{"compound": "As2MgS4", "space_group": "R-3m", "method": "ML-HSE06+D3", "predicted energy gap [eV]": 1.5}
{"compound": "Si16H16FN3O4", "space_group": "P-1", "method": "ML-r²SCAN+rVV10", "hole effective mass [m_e]": 4}
{"compound": "silver(111) coating on α-cristobalite-structured silica(101)", "method": "ML-r²SCAN+rVV10 with HSE06 band edges", "ΦBn [eV]": 3.6}
{"compound": "ZnGeAsP", "space_group": "Cc", "method": "ML-DFT-r2SCAN", "hole effective mass [m_e]": 0.3}